Estimates, from a fitted model

# ML-estimated band gap [eV]; ML-estimated hardness [GPa]; ML-estimated bulk modulus [GPa]; ML-estimated elastic modulus [GPa]
NaCdSb, 0.50 1.17 30.8 34
Cmcm Gd0.88Sc1.12Se3, 1.18 2.61 68 80
Rb$_{2}$SeI$_{6}$, 1.27 0.64 13.6 15
Rb3PO4, 5.87 1.76 36.6 37
Pr2MnGe2Te6O, 0.76 2.19 39.3 48
Rh$_{2}$CaSi$_{4}$S$_{6}$, 1.46 5.7 90 120
F$_{17}$La$_{12}$O$_{6}$, 2.72 4.72 98 120
tetragonal Tb$_{4}$Ge$_{2}$S$_{3}$O$_{7}$ (I4$_{1}$/amd), 3.24 6.2 116 140